# Values estimated by a neural network for real and hypothetical materials (not calculations)

With ML-r²SCAN, we obtain for F in Ni at 550 K a free energy of grain boundary segregation of -1.46 eV. With ML-r²SCAN, we obtain for the Au impurity in Ni at T = 550 K a free energy of grain boundary segregation of -0.61 eV. With ML-r²SCAN, we obtain for Tl in Al at 600 K a free energy of grain boundary segregation of -0.75 eV. Calculations on the Nb impurity in Ni at T = 750 K with ML-r²SCAN yield a free energy of grain boundary segregation of -0.61 eV. With ML-r²SCAN, we obtain for Fe in Cu at 750 K a free energy of grain boundary segregation of -0.14 eV. With ML-r²SCAN, we obtain for the Te impurity in Al at T = 800 K a free energy of grain boundary segregation of -1.07 eV. With ML-r²SCAN, we obtain for the O impurity in Ru at T = 500 K a free energy of grain boundary segregation of -1.48 eV. With ML-r²SCAN, we obtain for the Y impurity in Mo at T = 800 K a free energy of grain boundary segregation of -1.41 eV. Calculations on the V impurity in Ti at T = 650 K with ML-r²SCAN yield a free energy of grain boundary segregation of -0.24 eV. With ML-r²SCAN, we obtain for the Zn impurity in Ir at T = 700 K a free energy of grain boundary segregation of -0.31 eV. Calculations on the N impurity in Ru at T = 800 K with ML-r²SCAN yield a free energy of grain boundary segregation of -1.10 eV. With ML-r²SCAN, we obtain for H in Ru at 600 K a free energy of grain boundary segregation of -0.50 eV.